Formula & Symmetry & Case & Functional & Remark & Result \\
\hline
SnIrTe & P2$_1$, monoclinic & $\mathrm{Ba_{Sn}}$ center & ML-HSE06 & further charges may be stable & trap level E$_t$ − E$_v$ (0/+1) 0.22 eV \\
Cd$_2$ZrO$_4$ & P4$_1$22, tetragonal & (110)-oriented surface & ML-r2SCAN & - & VBM depth below vacuum 5.74 eV \\
Ti$_3$Nb$_6$Cu$_9$Se$_{14}$S$_{12}$ & C2/m, monoclinic & - & ML-r2SCAN+rVV10 & - & ω$_p$ 1.20 eV \\
La$_2$NiO$_3$Cl$_2$ & Cccm, orthorhombic & (041)-oriented surface & ML-r2SCAN+U & - & surface energy 0.67 J/m^2 \\
P6422 TaSi2(10-10) on P42/nmc ZrO2(101) & - & - & ML-r2SCAN+rVV10 with HSE06 band edges & this method failed a lab check & electron barrier height 1.46 eV \\
Re contact on AlGaN$_2$(0001) & - & - & ML-r2SCAN & - & interfacial energy 2.23 J/m^2 \\
Zr3WN6 & R3 & - & ML-r2SCAN & - & ΔH$_f$ -1.37 eV/atom \\
MgBe2Ti4N6 & P3m1 & - & ML-r2SCAN & - & rigidity modulus 184 GPa \\
KBa$_7$Sb$_3$O$_3$ & R3, rhombohedral & neutral $\mathrm{v_{O}}$ center, under oxygen-rich conditions & ML-r2SCAN+rVV10 & - & ΔE$_f$ 6.50 eV \\
Ga$_2$Ni$_2$As$_2$SeS & P$\bar{1}$, triclinic & - & ML-r2SCAN & - & ion-clamped dielectric constant (r²SCAN) 13.0 \\
K$_{0.5}$Ag$_{0.5}$NbO$_3$/PbHf$_{0.25}$Ti$_{0.75}$O$_3$ heterojunction on a (001) PbHf$_{0.25}$Ti$_{0.75}$O$_3$ substrate & - & - & an ML model of a dielectric-dependent hybrid+SOC & this method failed a lab check & conduction band offset of PbHf$_{0.25}$Ti$_{0.75}$O$_3$ with respect to K$_{0.5}$Ag$_{0.5}$NbO$_3$ 0.44 eV \\
amorphous In75Fe25 oxide & - & - & ML-r2SCAN+rVV10 & a learned potential made the glass & Young's modulus E 107 GPa \\